Machine-learning estimates, not calculations

- baddeleyite (ZrO₂), nearest-neighbor Coᵢ–Beᵢ pair: estimated HSE06 (remark: shallow levels aren't counted) transition level ε(2+/3+) measured from the VBM 3.59 eV
- wurtzite AlN [P63mc], P on Al's site next to Si on Al's site: surrogate HSE06 binding energy (P(Al) (q = +2) + Si(Al) (q = +1) -> (P(Al)-Si(Al)) (q = +3), positive if bound) -1.13 eV
- 4H-SiC [P63mc], F on C's site next to F on Si's site: surrogate HSE06 binding energy (F(C) (q = +1) + F(Si) (q = -1) -> (F(C)-F(Si)) (q = 0), positive if bound) 4.37 eV
- beta-Ga₂O₃ [C2/m, #12], nearest-neighbor Nb(Ga)–Cl(O) pair: ML-predicted HSE06 binding energy (Cl(O) (q = +1) + Nb(Ga) (q = 0) -> (Cl(O)-Nb(Ga)) (q = +1), positive if bound) -0.03 eV
- ZB InP, nearest-neighbor In(P)–F(P) pair: ML-predicted HSE06 (remark: shallow levels aren't counted) transition level ε(0/+) measured from the VBM 0.66 eV
- diamond cubic Si [Fd-3m], Ga on Si's site next to interstitial Be: ML-estimated HSE06 binding energy (neutral defects, positive if bound) 1.17 eV
- cubic GaAs, nearest-neighbor Cuᵢ–Te(As) pair: ML-estimated HSE06 (remark: shallow levels aren't counted) transition level ε(0/2+) measured from the VBM 0.95 eV
- HfO2 [Pca21], La on Hf's site next to Nb on Hf's site: ML-HSE06 binding energy (neutral defects, positive if bound) 3.43 eV
- bixbyite In₂O₃ [Ia3̄, #206], nearest-neighbor P(In)–Li(In) pair: surrogate HSE06 binding energy (neutral defects, positive if bound) 4.81 eV
- θ-Al₂O₃, Moᵢ diffusion, +3 charge state: surrogate r²SCAN migration barrier 1.57 eV
- HfZrO4 [Pc], vacancy of Zr next to interstitial Li, an ordered alloy: surrogate HSE06 binding energy (Va(Zr) (q = -1) + Liᵢ (q = +1) -> (Va(Zr)-Liᵢ) (q = 0), positive if bound) 1.91 eV
- wurtzite GaN, nearest-neighbor Cuᵢ–B(Ga) pair: ML-predicted HSE06 binding energy (EF at midgap, positive if bound) 0.83 eV